A fitted model's guesses:

## Fe<sub>3</sub>ZnSn<sub>2</sub> (P6/mmm, no. 191)
ML-r2SCAN results
formation energy per atom: 0.07 eV/atom

## Fr<sub>2</sub>AgF<sub>4</sub> (P2<sub>1</sub>/c, no. 14)
ML-r2SCAN results
formation energy per atom: -2.23 eV/atom

## Ca3EuO4 (P4/mmm)
ML-r2SCAN results
formation energy per atom: -3.14 eV/atom

## Sr<sub>2</sub>WO<sub>2</sub>N<sub>2</sub> (P2<sub>1</sub>/c, no. 14)
ML-r2SCAN results
formation energy per atom: -2.05 eV/atom